Machine-learning estimates, not calculations

Within ML-predicted DFT-r2SCAN, In_i migration in HfO2 (space group Pca21) (polar orthorhombic, singly positive) is found to have a migration barrier of 1.67 eV.
The aluminum–sodium complex (Al_B–Na_i) in BN (space group F-43m) was studied in estimated DFT-HSE06 (remark: shallow levels aren't counted), where its acceptor level (0/1-) above Ev equals 5.78 eV.
Within surrogate DFT-HSE06, Hf on Al's site next to Mn on Al's site in wurtzite AlN (space group P63mc) is found to have an E_bind (neutral pair from neutral constituents, isolated defects minus complex) of 3.4 eV.
Within ML-DFT-HSE06, the scandium–vacancy complex (Sc_Hf–Vac_Zr) in HfZrO4 (space group Pc) (an ordered alloy) (remark: shallow levels aren't counted) is found to have a transition level (3-/5-) above Ev of 2.17 eV.
Within ML-estimated DFT-HSE06, the germanium–iodine complex (Ge_Al–I_O) in sapphire (Al2O3) is found to have an E_bind ((Ge_Al–I_O)′′ from Ge_Al′ + I_O′, isolated defects minus complex) of 1.95 eV.
The scandium–carbon complex (Sc_C–C_i) in beta-SiC was studied in ML-predicted DFT-HSE06 (remark: shallow levels aren't counted), where its donor level (1+/0) below Ec equals 0.56 eV.
Within ML-DFT-HSE06, Al on C's site next to interstitial Na in C (space group Fd-3m) (remark: shallow levels aren't counted) is found to have a donor level (1+/0) above Ev of 0.4 eV.
The lithium–potassium complex (Li_Zn–K_i) in InGaZnO4 (space group P2/m) (an ordered alloy) was studied in ML-DFT-HSE06, where its E_bind (EF at midgap, isolated defects minus complex) equals 0.68 eV.
Within estimated DFT-HSE06, the yttrium–cobalt complex (Y_Zr–Co_i) in m-ZrO2 (remark: shallow levels aren't counted) is found to have a donor level (1+/0) below Ec of 2.33 eV.
A nitrogen vacancy defect next to a vanadium interstitial in beta-Si3N4 (space group P63/m) was studied in ML-predicted DFT-HSE06, where its E_bind ((Vac_N–vanadium_i)′′ from Vac_N′ + vanadium_i′, isolated defects minus complex) equals 3.5 eV.
The calcium–scandium complex (Ca_Ga–Sc_Ga) in GaN was studied in surrogate DFT-HSE06, where its E_bind ((Ca_Ga–Sc_Ga)^{×} from Ca_Ga^{×} + Sc_Ga^{×}, isolated defects minus complex) equals 0.03 eV.
The yttrium–cobalt complex (Y_Ti–Co_i) in anatase (TiO2) was studied in ML-estimated DFT-HSE06, where its E_bind ((Y_Ti–Co_i)^{••} from Y_Ti′ + Co_i^{•••}, isolated defects minus complex) equals 0.35 eV.